Approximate values: calculated results with some random noise added.

The transition level above valence band (+1/0) that approximate r2SCAN assigns to the vacancy-germanium pair (VGa–GeGa) in monoclinic Ga2O3 (remark: the host may rearrange around Ge_Ga–v_Ga(+1)) is about -0.07 eV.
With the approximate PBE0 functional, the transition level above valence band (-1/-2) for the nitrogen-indium pair (NO–InSn) in cassiterite (SnO2) (remark: at or just beyond a band edge in HSE06) works out to 3.54 eV.
The transition level above valence band (-2/-3) obtained with approximate r2SCAN for the tungsten-calcium pair (WHf–CaHf) in monoclinic HfO2 (P21/c) is about 4.75 eV.
For P on Si's site next to Sc on Si's site in 4H-SiC (P63mc), the transition level above valence band (+1/0) at the approximate HSE06 level of theory is 0.24 eV.
In this work, the transition level above valence band (-1/-2) for the zinc-nitrogen pair (ZnAl–NO) in sapphire (Al2O3) at the approximate HSE06 level is about 4.0 eV.
With approximate r2SCAN, the transition level above valence band (-1/-2) for C on O's site next to Y on Zr's site in HfZrO4 (Pc, an ordered alloy) is 2.42 eV.
At the approximate PBE0 level, the transition level above valence band (-2/-4) for the tungsten-lanthanum pair (WHf–LaHf) in hafnium zirconium oxide HfZrO4 (Pc, ordered alloy phase) (remark: some electrons of La_Hf–W_Hf(-4) may be the host's own) is about 5.36 eV.
